Within ML-DFT-r2SCAN, InHf3Pd2(10-12) [P6_3/mmc] is found to have a work function φ of 3.87 eV.

As4SiTe3 [P2/c] was studied in ML-DFT-r2SCAN, where its room-temperature resistivity equals 49 μΩ-cm.

Au2Mg [I4/mmm] was studied in ML-DFT-r2SCAN, where its ωp equals 8.41 eV.

the TiAl (110) [P4/mmm]/CaSe (100) [Fm-3m] interface was studied in ML-r2SCAN+rVV10 with HSE06 band edges (remark: this method failed a lab check), where its n-type Schottky barrier equals 0.67 eV.

the LaInO3/K0.5Ag0.5Ta0.5Nb0.5O3 heterojunction, pseudomorphic on Ba0.5Pb0.5Zr0.5Ge0.5O3(001) was studied in an ML model of a dielectric-dependent hybrid + SOC (remark: this method failed a lab check), where its conduction band offset (second layer relative to the first layer) equals -1.72 eV.

Mg0.77Ba0.15In0.08O1.04 glass was studied in ML-r2SCAN+rVV10 (remark: a learned potential made the glass), where its formation energy equals -2.74 eV/atom.

Within ML-DFT-r2SCAN, the amorphous SiO2/HfO2 interface modified by an oxide layer of 75 at.% P and 25 at.% U on a cation basis (remark: a learned potential made the glass; this method failed a lab check; the HfO2 is largely crystalline) is found to have a threshold-voltage change (ΔVTH) of -0.533 V.

Within ML-DFT-r2SCAN, Zr2Sc3Ta3SnO18 [P-1] is found to have a K0 of 200 GPa.

Within ML-DFT-r2SCAN, Mg3Sc2Al2Ag2Ir3Pd2 [F-43m] is found to have a predicted band-gap energy of 0.00 eV.

SrIn4 [I4/mmm] was studied in ML-DFT-r2SCAN, where its room-temperature resistivity equals 27.5 μΩ-cm.

BaSn2F11 [R-3m] was studied in ML-DFT-HSE06, where its predicted band-gap energy equals 2.03 eV.

Within ML-DFT-r2SCAN, Mg and As on each other's sites in Mg3As2O8 [Cmce] (charge: 0) is found to have an energy cost of swapping two nearby atoms of 5.14 eV.